In place of calculations or measurements, all entries below give a machine-learned model's estimate of what the named method would yield. Some random noise has been added.

Note on the N3PV complex in diamond-cubic Ge (Fd-3m) (remark: all defects neutral): total vacancy-dopant binding energy with surrogate hybrid DFT (HSE06) is 6.8 eV.
In the case of a vacancy decorated with two Mg on adjacent substitutional sites in α-germanium, the total neutral-cluster binding energy from surrogate hybrid DFT (HSE06) is 3.3 eV.
The surrogate hybrid DFT (HSE06) data give the E_b (neutral pair from neutral constituents, > 0 is attractive) for the Cl_i–Al_i pair in Ge as 0.78 eV.
System: Ta_Si–Ta_i in Si; functional: surrogate hybrid DFT (HSE06); pairing energy for neutral defects (positive means attraction): about 1.47 eV.
